# Machine-learning estimates for known or invented materials (not first-principles results)

We ran ML-HSE06 + spin-orbit coupling on Hg₀.₂₅Zn₀.₇₅Se₀.₆₂₅Te₀.₃₇₅/In₀.₄₃₇₅Al₀.₄₃₇₅Ga₀.₁₂₅As₀.₈₇₅P₀.₁₂₅ grown on In₀.₇₅Al₀.₂₅As(001) (remark: this method failed a lab check) and found that its hole barrier from the first layer into the second is -0.07 eV.